Estimates for ideal, clean interfaces

estimated r2SCAN+rVV10 run on hexagonal TaSi2(10-10)/CsCl-type YbIn(110) junction finished: W_sep = 2.5 J/m2
estimated r2SCAN+rVV10 run on oP10-CrB4(101)/tetragonal InGaP2(100) [zincblende (110)] junction (remark: this method failed a lab check: work of separation) finished: W_sep = 1.6 J/m2
estimated r2SCAN+rVV10 run on rhombohedral YOF(01-12)/monoclinic Ta2O5(111) junction finished: W_sep = 1.7 J/m2
estimated r2SCAN+rVV10 run on rhombohedral CuGaO2(01-12)/orthorhombic Rh2S3(100) junction finished: W_sep = 0.9 J/m2
estimated r2SCAN+rVV10 run on P6/mmm TaB2(10-11) on Fd-3m MgCu2(111) finished: W_sep = 3 J/m2
estimated r2SCAN+rVV10 run on cubic YH2(110)/trigonal MgCl2(0001) junction (remark: this method failed a lab check: work of separation) finished: W_sep = 0.5 J/m2
estimated r2SCAN+rVV10 run on hexagonal Mg(0001)/tetragonal CaMoO4(001) junction (remark: this method failed a lab check: work of separation) finished: W_sep = 0.8 J/m2
estimated r2SCAN+rVV10 run on Pm-3m ZrIr3(100) on Fm-3m CsH(100) (remark: this method failed a lab check: work of separation) finished: W_sep = 1.8 J/m2
estimated r2SCAN+rVV10 run on β′-NbRu(101)/rhombohedral CdCl2(0001) junction (remark: this method failed a lab check: work of separation) finished: W_sep = 1 J/m2
estimated r2SCAN+rVV10 run on Cu(001)–scheelite-type SrMoO4(112) interface (remark: this method failed a lab check: a work of adhesion's change between two substrates) finished: W_sep = 0.8 J/m2
estimated r2SCAN+rVV10 run on P63mc ZnO(0001)A on R3m ZrCl2(0001) finished: W_sep = 0.5 J/m2
estimated r2SCAN+rVV10 run on Pb(001)–M′-fergusonite-type YTaO4(−111) interface (remark: this method failed a lab check: a work of adhesion's change between two substrates) finished: W_sep = 0.4 J/m2